amorphous germanium-tellurium-sulfur (28 at.% Ge, 34 at.% Te and 38 at.% S); ML-r2SCAN with HSE06's shift (remark: a learned potential made the glass; this method failed a lab check); estimated Tauc band gap: 0.98 eV
calcium sulfide in Fm-3m, S vacancy (VS), under the most favorable growth conditions for the defect; ML-r2SCAN+rVV10 with HSE06 band edges (remark: further charges may be stable); formation energy for EF in the middle of the band gap: -0.54 eV
RuAs2(010) (Pnnm)/ZnO(11-20) (P63mc) heterointerface; ML-r2SCAN+rVV10 with HSE06 band edges; valence band step from ZnO to RuAs2: 1.51 eV
Dy3Ni2Ge6Ir in P6/mmm; ML-r2SCAN meta-GGA; E_form: -0.76 eV per atom
Cu8V7MoO32 in P1; ML-r2SCAN+U+rVV10; shear modulus μ: 44.5 GPa
Mg3Sb2(0001) (P-3m1)/Ba2SnO4(001) (I4/mmm) heterointerface, lattice match 2; ML-r2SCAN+rVV10 with HSE06 band edges; valence band step from Ba2SnO4 to Mg3Sb2: 3.65 eV
BeSe2Zn(010) surface in Pna21; ML-r2SCAN meta-GGA; ionisation energy: 6.16 eV
O4Sr2Zr in Pbam; ML-r2SCANh; static k value: 20.0
monolayer MoSi2N4 on Ta(110); ML-r2SCAN+rVV10 with HSE06 band edges (remark: this method failed a lab check); Schottky barrier height for electrons: 0.61 eV
Ag3HfO5Rh(1-10) surface in P-1, from the bulk band edges; ML-r2SCAN meta-GGA; ionisation energy: 5.09 eV
BaTe3(001) (P-421m) contacted by Tc(0001) (P63/mmc); ML-r2SCAN+rVV10 with HSE06 band edges (remark: this method failed a lab check); Schottky barrier height for electrons: 0.42 eV
Ti3NbMn4 in Pmmm; ML-r2SCAN meta-GGA; plasma frequency ωp: 4.77 eV